Neural-network predictions (not first-principles results):

Hg3Pt5 (100) surface (I4/mcm) | ML-r2SCAN meta-GGA | WF: 4.78 eV
CrPdSe3 (110) surface (Pm) | ML-r²SCAN+rVV10 | WF: 5.46 eV
Sc2BiS (Pbcm), (230) surface | ML-r2SCAN meta-GGA | WF: 3.60 eV
Ti2Rh (I4/mmm), (110) surface | ML-r2SCAN meta-GGA | WF: 4.24 eV
Sn3Ga3In2ScGe6S3 (201) surface (Pm) | ML-r²SCAN+rVV10 | WF: 4.52 eV
TcNb2 (110) surface (I4/mmm) | ML-r²SCAN+rVV10 | WF: 4.49 eV
Pd3Er2Sr (103) surface (P4/mmm) | ML-r2SCAN meta-GGA | WF: 3.02 eV
NiLaO3 (01-11) surface (R-3c) | ML-r2SCAN meta-GGA | WF: 5.46 eV
Au2Rh2Al8TiBa (116) surface (Imm2) | ML-r2SCAN meta-GGA | WF: 3.88 eV
PaTiTc2 (Fm-3m), (110) surface | ML-r2SCAN meta-GGA | WF: 3.77 eV
Y4ON3 (100) surface (I4/mmm) | ML-r2SCAN meta-GGA | WF: 1.52 eV
Hf3ZrN (011) surface (Cmcm) | ML-r2SCAN meta-GGA | WF: 3.82 eV
Ta3Al2P (Pmma), (001) surface | ML-r2SCAN meta-GGA | WF: 4.31 eV
SnNd2O (132) surface (Cmcm) | ML-r2SCAN meta-GGA | WF: 3.08 eV
LaNSb (Cmcm), (130) surface | ML-r2SCAN meta-GGA | WF: 3.32 eV
GaAg2Sc (311) surface (Fm-3m) | ML-r²SCAN+rVV10 | WF: 3.90 eV